(11-20)-oriented InSrGe surface [P6_3/mmc]; ML-DFT (r2SCAN); surface energy per unit area 0.64 J/m^2